A machine-learned model estimated all of the following values to approximate the stated functional; they are not calculations or measurements. Some random noise has been added.

Within the surrogate HSE06 approximation, the binding energy for an extra Fe atom between lattice sites directly beside the Au interstitial in InGaZnO4 (P2/m) (remark: all defects neutral) takes the value 0.9 eV.
The predicted pair binding energy (neutral charge states, negative if unbound) for the nearest-neighbour configuration of one Br atom in place of a host O atom and substitutional Mn on the Ga site in InGaZnO4 (P2/m), using surrogate HSE06, is about 0.3 eV.
For a system consisting of vanadium on a host lattice site with Cl at an interstitial site as its nearest neighbour in silicon (remark: all defects neutral), the surrogate HSE06 binding energy is 2.0 eV.
System: Na(110) on B-ended aluminium diboride-type ZrB2(0001) with an amount of N equivalent to 1/2 ML between them (remark: not checked against measurements); functional: surrogate r2SCAN; work of adhesion (energy per area to part the interface into relaxed surfaces, leaving the impurity where the energy is lower): about 1.3 J/m².
The table lists the surrogate r2SCAN film-substrate work of separation (including relaxation, with the impurity remaining on the surface where it is more stable) for the interface between Ni(111) and Ti-ended Ti3AlC2(0001) (312 MAX structure) containing F impurities at 9.2e14 cm⁻² (remark: not checked against measurements) as 1.3 J/m2.
Modelling Rh(001)/CaF2(111) (fluorite structure) with 3.9e14 Al atoms per square centimetre between film and substrate (remark: this method failed a lab check: a work of adhesion's change between two substrates) with surrogate r2SCAN+rVV10, one finds that the work of separation is 0.8 J/m2.
If you need the dopant segregation energy (positive if the dopant prefers the semiconductor interior to every interface site) for one Co atom in an interstitial position where Sn (white tin) meets Ge(001) (remark: an idealized interface), surrogate r2SCAN gives -2.3 eV.
At the surrogate HSE06 level, the neutral binding energy (referenced to the two isolated neutral defects, positive if pairing is favoured) for an adsorbed Ru atom adjacent to a single B adatom in monolayer MoS2 is about 3.70 eV.
